Surrogate-model predictions

Cu(001) on Mo2B(101) (CuAl2 structure) by ML-estimated r2SCAN+rVV10 (remark: this method has passed no lab check, and failed one on pairs that react) => ideal work of separation 3.7 J m⁻²
Co (110) (Fm-3m)/MgRh₂O₄ (110) (Fd-3m) interface by ML-estimated r2SCAN+rVV10 (remark: this method failed a lab check: work of separation) => ideal work of separation 2.8 J m⁻²
Im-3m Fe(110) on F-43m AlSb(110) by ML-estimated r2SCAN+rVV10 (remark: this method failed a lab check: work of separation) => ideal work of separation 2.2 J m⁻²
Al (100) (Fm-3m)/SmRh (110) (Pm-3m) interface by ML-estimated r2SCAN+rVV10 => ideal work of separation 2.9 J m⁻²
I4/mmm WSi2(001) on Fm-3m Pt(100) by ML-estimated r2SCAN+rVV10 => ideal work of separation 5.4 J m⁻²
MgSe₂ (100) (Pa-3)/BaHCl (001) (P4/nmm) interface by ML-estimated r2SCAN+rVV10 => ideal work of separation 0.5 J m⁻²
TaNi₂ (110) (I4/mmm)/CaPdF₆ (01-12) (R-3) interface by ML-estimated r2SCAN+rVV10 (remark: this method failed a lab check: work of separation) => ideal work of separation 3.6 J m⁻²
MgB₂ (10-11) (P6/mmm)/AgI (111)A (F-43m) interface by ML-estimated r2SCAN+rVV10 (remark: this method failed a lab check: work of separation) => ideal work of separation 0.8 J m⁻²
P4/mmm FePd(101) on Fm-3m Rh(110) by ML-estimated r2SCAN+rVV10 => ideal work of separation 3.8 J m⁻²
Pm (0001) (P6₃/mmc)/La₄Ti₃O₁₂ (0001) (R-3) interface by ML-estimated r2SCAN+rVV10 (remark: this method failed a lab check: work of separation) => ideal work of separation 1.5 J m⁻²
B₁₃C₂ (01-12) (R-3m)/LaCrO₃ (100) (Pnma) interface by ML-estimated r2SCAN+rVV10 (remark: this method failed a lab check: work of separation) => ideal work of separation 3.2 J m⁻²
AuSn (0001) (P6₃/mmc)/Ag₂SO₄ (001) (Fddd) interface by ML-estimated r2SCAN+rVV10 (remark: this method failed a lab check: work of separation) => ideal work of separation 0.9 J m⁻²